Estimates for ideal, clean interfaces

surrogate r2SCAN+rVV10 run on bcc Li(110) on L12 ThRh3(110) finished: interfacial work of separation = 2.73 J/m^2
surrogate r2SCAN+rVV10 run on R-3c IrF3(10-14) on P-31m CdAs2O6(10-10) finished: interfacial work of separation = 2.07 J/m^2
surrogate r2SCAN+rVV10 run on orthorhombic Mo2C(010) on 1T-PtTe2(0001) finished: interfacial work of separation = 1.92 J/m^2
surrogate r2SCAN+rVV10 run on Pmmn RuB2(100) on Pnma PtSi(101) finished: interfacial work of separation = 3.15 J/m^2
surrogate r2SCAN+rVV10 run on Ga2O3(100) (β-gallia structure)–Mg(0001) interface (remark: this method failed a lab check: a work of adhesion's change between two substrates) finished: interfacial work of separation = 0.72 J/m^2
surrogate r2SCAN+rVV10 run on hexagonal LiPd(0001) on monoclinic HfSe3(001) (remark: this method failed a lab check: work of separation) finished: interfacial work of separation = 2.05 J/m^2
surrogate r2SCAN+rVV10 run on hcp Lu(0001) on delafossite PtCoO2(01-12) finished: interfacial work of separation = 4.43 J/m^2
surrogate r2SCAN+rVV10 run on cubic ZnGa2O4(100) on P-AuBr(001) finished: interfacial work of separation = 0.35 J/m^2
surrogate r2SCAN+rVV10 run on hexagonal Cr2AlC(10-10) on rock-salt ThSe(100) finished: interfacial work of separation = 1.49 J/m^2
surrogate r2SCAN+rVV10 run on hexagonal Ru(10-10) on tetragonal TaAs(101) finished: interfacial work of separation = 4.31 J/m^2
surrogate r2SCAN+rVV10 run on cubic LaZn(111) on orthorhombic CuTe(001) finished: interfacial work of separation = 1.51 J/m^2
surrogate r2SCAN+rVV10 run on Pm-3m NiAl(110) on P63/mmc MoSe2(0001) (remark: this method failed a lab check: work of separation) finished: interfacial work of separation = 0.64 J/m^2
surrogate r2SCAN+rVV10 run on TaN(11-20) [P-62m] on cubic NaCl(100) (remark: this method failed a lab check: work of separation) finished: interfacial work of separation = 0.28 J/m^2
surrogate r2SCAN+rVV10 run on cubic LaTe(100) on rhombohedral ZnSnO3(11-20) (remark: this method failed a lab check: work of separation) finished: interfacial work of separation = 2.5 J/m^2
surrogate r2SCAN+rVV10 run on R3m ZrCl2(0001) on R-3m RbTmO2(0001) finished: interfacial work of separation = 0.17 J/m^2
surrogate r2SCAN+rVV10 run on monoclinic Te2O5(10-1) on rhombohedral RbHoSe2(10-14) finished: interfacial work of separation = 0.93 J/m^2
surrogate r2SCAN+rVV10 run on Fm-3m Co2FeSi(100) on Pm-3m KTaO3(100) (remark: this method failed a lab check: work of separation) finished: interfacial work of separation = 1.51 J/m^2
surrogate r2SCAN+rVV10 run on C15 YNi2(111) on orthorhombic RuP2(001) (remark: this method failed a lab check: work of separation) finished: interfacial work of separation = 3.52 J/m^2
surrogate r2SCAN+rVV10 run on hexagonal Zr(10-10) on cubic LaRh2(111) finished: interfacial work of separation = 3.37 J/m^2
surrogate r2SCAN+rVV10 run on tetragonal CoSn2(110) on orthorhombic YFeO3(110) (remark: this method failed a lab check: work of separation) finished: interfacial work of separation = 1.33 J/m^2
surrogate r2SCAN+rVV10 run on cubic Mg2Ge(110) on tetragonal AcOBr(001) finished: interfacial work of separation = 0.29 J/m^2
surrogate r2SCAN+rVV10 run on SiO2(110) [I-42d] on tetragonal ZrO2(001) finished: interfacial work of separation = 2.8 J/m^2
surrogate r2SCAN+rVV10 run on rock-salt HgPo(100) on rock-salt MgO(100) (remark: this method failed a lab check: work of separation) finished: interfacial work of separation = 0.49 J/m^2
surrogate r2SCAN+rVV10 run on orthorhombic Y4C5(110) on SiO2(110) [I-42d] (remark: this method failed a lab check: work of separation) finished: interfacial work of separation = 2.25 J/m^2